A fitted model's guesses for known or invented materials

[ML-r2SCAN] Li2CuTaO4 [P-42m], (100) surface: specific surface energy = 0.57 J/m²
[ML-r2SCAN+rVV10] Hf₂CSc [R3], (01-12) slab: specific surface energy = 2.05 J/m²